# Machine-learning estimates for possibly hypothetical materials

Calculations on a Ga$_{0.875}$Al$_{0.125}$Sb/In$_{0.3125}$Al$_{0.375}$Ga$_{0.3125}$As heterostructure, strained to In$_{0.5}$Al$_{0.5}$As (001) with ML-HSE06 + SOC (remark: this method failed a lab check) yield an electron barrier from the first layer into the second of -0.47 eV. Calculations on a Ga$_{0.125}$In$_{0.875}$P/In$_{0.0625}$Al$_{0.9375}$As$_{0.4375}$Sb$_{0.5625}$ heterostructure, strained to Zn$_{0.875}$Cd$_{0.125}$Se (001) with ML-HSE06 + SOC (remark: this method failed a lab check) yield an electron barrier from the first layer into the second of 0.30 eV. With ML-HSE06 + SOC, we obtain for GaAs0.5625P0.4375/In0.0625Al0.9375As0.5P0.5 on InP(001) (remark: this method failed a lab check) an electron barrier from the first layer into the second of 0.00 eV. With ML-HSE06 + SOC, we obtain for a Ga$_{0.8125}$In$_{0.1875}$Sb/In$_{0.9375}$Al$_{0.0625}$As$_{0.8125}$Sb$_{0.1875}$ heterostructure, strained to AlSb (110) (remark: this method failed a lab check) an electron barrier from the first layer into the second of -0.71 eV. With ML-HSE06 + SOC, we obtain for an Al$_{0.375}$In$_{0.625}$Sb/InP$_{0.8125}$As$_{0.1875}$ heterostructure, strained to GaSb (001) (remark: this method failed a lab check) an electron barrier from the first layer into the second of -0.81 eV. With ML-HSE06 + SOC, we obtain for ZnTe/CdS0.875Te0.125 on InP(001) (remark: this method failed a lab check) an electron barrier from the first layer into the second of -1.42 eV. With ML-HSE06 + SOC, we obtain for an Al$_{0.375}$Ga$_{0.625}$As$_{0.1875}$Sb$_{0.8125}$/In$_{0.3125}$Al$_{0.6875}$As$_{0.8125}$Sb$_{0.1875}$ heterostructure, strained to GaSb (001) (remark: this method failed a lab check) an electron barrier from the first layer into the second of -0.21 eV. With ML-HSE06 + SOC, we obtain for a GaSb$_{0.4375}$As$_{0.5625}$/GaSb$_{0.5625}$As$_{0.4375}$ heterostructure, strained to GaAs (001) (remark: this method failed a lab check) an electron barrier from the first layer into the second of 0.04 eV. Calculations on Si0.5625Ge0.3125Sn0.125/Si0.875Sn0.125 on Ge(001) with ML-HSE06 + SOC (remark: this method failed a lab check) yield an electron barrier from the first layer into the second of -0.27 eV. With ML-HSE06 + SOC, we obtain for Si0.25Ge0.75/Sn on Si0.25Ge0.75(001) (remark: this method failed a lab check) an electron barrier from the first layer into the second of -0.06 eV. With ML-HSE06 + SOC, we obtain for CdS0.625Se0.375/In0.25Al0.75P0.4375Sb0.5625 on In0.75Al0.25As(001) (remark: this method failed a lab check) an electron barrier from the first layer into the second of 0.91 eV. With ML-HSE06 + SOC, we obtain for In0.3125Ga0.6875As0.4375P0.5625/GaAs0.5Sb0.5 on GaAs0.1875Sb0.8125(001) (remark: this method failed a lab check) an electron barrier from the first layer into the second of 0.14 eV. With ML-HSE06 + SOC, we obtain for a GaP$_{0.1875}$As$_{0.8125}$/Al$_{0.4375}$In$_{0.5625}$As heterostructure, strained to ZnSe (001) (remark: this method failed a lab check) an electron barrier from the first layer into the second of -0.07 eV. Calculations on an Al$_{0.4375}$Ga$_{0.5625}$As$_{0.9375}$Sb$_{0.0625}$/Ga$_{0.5625}$Al$_{0.4375}$Sb heterostructure, strained to GaSb (001) with ML-HSE06 + SOC (remark: this method failed a lab check) yield an electron barrier from the first layer into the second of 0.75 eV. With ML-HSE06 + SOC, we obtain for an In$_{0.625}$Al$_{0.375}$As$_{0.5625}$P$_{0.4375}$/Al$_{0.5}$In$_{0.5}$As heterostructure, strained to In$_{0.3125}$Ga$_{0.6875}$P (110) (remark: this method failed a lab check) an electron barrier from the first layer into the second of -0.03 eV. With ML-HSE06 + SOC, we obtain for an indium arsenide/Ga$_{0.25}$Al$_{0.75}$Sb heterostructure, strained to CdS$_{0.4375}$Se$_{0.5625}$ (110) (remark: this method failed a lab check) an electron barrier from the first layer into the second of 1.16 eV.